ML-r2SCAN+rVV10 gives a neutral As vacancy (V_As) in orthorhombic Ca₂NaAs (Cmcm, No. 63) (As-rich) a formation energy of 3.86 eV.

ML-r2SCAN meta-GGA gives Sc2Ga5O10 (R-3m) a plasma frequency of 1.99 eV.

ML-HSE06 hybrid DFT gives the (10-11) surface of Sr3(BO3)P (P63/mmc) (from the bulk band edges) an ionization potential of 3.14 eV.

ML-HSE06 hybrid DFT gives Si on Zn's site in Zn2Si2AsP3 (C2) (remark: further charges may be stable) a transition level above valence band (+1/0) of 1.64 eV.

ML-r2SCAN+rVV10 with HSE06 band edges predicts that Si₂CN₄(100)/SnO₂(100) has a valence offset (film less substrate) of 1.69 eV.

ML-HSE06 hybrid DFT gives an O vacancy (V_O) in orthorhombic La₂Y(CO₃)₂F₃ (Pbcn, No. 60) (remark: further charges may be stable) a transition level above valence band (+1/0) of 2.97 eV.

ML-r2SCAN+U gives the (011) surface of Cs2VO(P2O7) (P21/c) (from the bulk band edges) an ionization potential of 5.38 eV.

ML-r2SCAN+rVV10 predicts that orthorhombic Dy₅Al₂Ag₄ (Pbam, No. 55) has a formation energy of -0.36 eV per atom.

ML-r2SCAN meta-GGA gives the triclinic V₁₄In₄Tc₇Au₅(010) surface (P-1, No. 2) a surface energy of 1.19 J/m².

ML-r2SCAN with HSE06 band edges gives a Sb interstitial (Sbᵢ) in orthorhombic Sb₂GeSe₄ (Pnma, No. 62) (in the growth that favours it most) (remark: further charges may be stable) a formation energy with Fermi level in mid gap of 1.48 eV.

ML-r2SCAN+rVV10 gives the (110) surface of Hg2SnGeP4 (I-4) a work function of 4.94 eV.

ML-r2SCANh gives rhombohedral BaHfN₂ (R-3m, No. 166) a static dielectric constant of 112.

ML-r2SCAN meta-GGA gives the (10-13) surface of LaNiC2 (P3m1) a work function of 2.63 eV.

ML-r2SCAN meta-GGA gives crystalline NbW on amorphous HfO2 (remark: a learned potential made the glass; this method failed a lab check) an effective work function of 3.86 eV.

an ML model of the study of adsorption in HSE06+D4 (starting from r2SCAN+D4's structures) gives the (010) surface of CaZn2O3 (Cc) an adsorption energy of CO by HSE06+D4 of -0.67 eV.

ML-r2SCAN meta-GGA gives hexagonal YMo₃Tc₃Si₆ (P6mm, No. 183) an estimated band gap of 0.00 eV.

ML-r2SCAN+rVV10 with HSE06 band edges gives BaAl₂O₄(0001) covered by Sm(0001) (remark: this method failed a lab check; 4f levels left out) an electron barrier of 0.74 eV.

ML-r2SCAN+rVV10 predicts that amorphous Fe38Zn32La19Al11 oxide (remark: a learned potential made the glass) has a Young's modulus of 90 GPa.

an ML model of a dielectric-dependent hybrid+SOC gives a β-AlGaO₃/β-(Al₀.₇₅Ga₀.₂₅)₂O₃ heterostructure on β-Al₀.₅Ga₁.₅O₃(−201) (remark: this method failed a lab check) a hole barrier from the first layer into the second of 0.19 eV.

ML-r2SCAN meta-GGA gives orthorhombic Dy₂Ru₂Sn (Fmm2, No. 42) a plasma frequency of 1.85 eV.

ML-HSE06+SOC gives a Zn₀.₅Mg₀.₅Se₀.₇₅Te₀.₂₅/ZnMgSe (Zn content 50%) heterostructure on ZnSe(001) (remark: this method failed a lab check) an electron barrier from the first layer into the second of -0.07 eV.

ML-r2SCAN+rVV10 predicts that the cubic Ir₃Co(100) surface (Pm-3n, No. 223) has a work function of 5.28 eV.

ML-r2SCAN+rVV10 predicts that amorphous (HfO₂)₀.₉₈₅(Al₂O₃)₀.₀₁₅ (remark: a learned potential made the glass) has a formation energy of -3.71 eV/atom.

ML-r2SCAN meta-GGA gives tetragonal Sr₂Mg₄AgSn₃ (P-4m2, No. 115) a plasma frequency of 3.33 eV.

ML-r2SCAN+rVV10 gives the (310) surface of orthorhombic potassium triniobate (KNb₃O₈) (Cmcm, No. 63) an ionization potential of 6.84 eV.

ML-r2SCAN with hybrid band edges predicts that a-Ta₀.₈Sn₀.₂O₂.₄/4H-SiC (remark: a learned potential made the glass; this method failed a lab check) has an electron barrier of 0.23 eV.

ML-r2SCAN with HSE06 band edges predicts that MoB in contact with AlGaN₂(000-1) (remark: this method failed a lab check) has an electron barrier of 1.31 eV.

ML-r2SCAN+rVV10 predicts that amorphous 57Ta₂O₅·34.7HfO₂·5.8Sc₂O₃·2.5Lu₂O₃ (remark: a learned potential made the glass) has a density of 7.85 g/cm³.

ML-r2SCAN meta-GGA gives InGa2Sn (Pmmn) a formation energy of 0.10 eV per atom.

ML-r2SCAN meta-GGA gives rhombohedral AuIrSe₂ (R-3m, No. 166) a hole mass of 0.76 m_e.

ML-HSE06 hybrid DFT gives a neutral Te vacancy (V_Te) in rhombohedral ordered ZnTe₀.₈S₀.₂ (R3m, No. 160) (Te-rich) a formation energy of 2.85 eV.

ML-r2SCAN meta-GGA gives orthorhombic Mg₂AgBSe (Amm2, No. 38) a plasma frequency of 3.95 eV.